Estimates for ideal, clean interfaces

| crystal | functional | remark | work of separation [J/m²] |
|---|---|---|---|
| NdCd(110) on a NbP(103) substrate | surrogate r²SCAN+rVV10 | - | 2.33 |
| NiAl(110)–N-terminated antiperovskite-structured Ti3AlN(001) interface | surrogate r²SCAN+rVV10 | this method has passed no lab check, and failed one on pairs that react | 2.69 |
| Mo2N(100) on a HfRu(110) substrate | surrogate r²SCAN+rVV10 | - | 3.8 |
| CaTi2O4(010) on a Ni3P(101) substrate | surrogate r²SCAN+rVV10 | - | 2.32 |
| Im-3m Ra(100) on P4/nmm SnO(001) | surrogate r²SCAN+rVV10 | this method failed a lab check: work of separation | 0.5 |
| hexagonal Si3N4(10-10) on a Rb2Te(111) substrate | surrogate r²SCAN+rVV10 | - | 0.84 |
| ScNi2(111) on a Li3TaO4(001) substrate | surrogate r²SCAN+rVV10 | this method failed a lab check: work of separation | 1.58 |
| V3Sb(100) on a TiSb2(110) substrate | surrogate r²SCAN+rVV10 | - | 2.39 |